Estimated by a model fitted to DFT

Crystal  Case  Functional  Migration barrier [eV]
hexagonal boron nitride  diffusion of interstitial Co, q = +1  ML-estimated HSE06 hybrid DFT  0.18